Estimates, from a fitted model

Columns: ML-estimated fundamental band gap [electron volts]; ML-estimated thermal conductivity k [W/(cm K)]; ML-estimated static dielectric constant; ML-estimated formation enthalpy [eV atom⁻¹]
Ba2BiSbSe5 | 1.1 0.0053 59 -1.18
Er4SiTe4 | 0.44 0.0098 18 -1.37
Pb0.59Sn0.41Se | 0.10 0.0124 280 -0.47
Er2In4O9 | 3.5 0.073 12 -2.62
KAg2TeS6 | 2.0 0.0053 12 -0.31
Li2TiSO6 | 3.8 0.0292 12 -2.38
CdCu2Br2Cl4 | 2.3 0.0107 6.4 -0.86
BiSbO2F | 2.7 0.0109 29 -1.63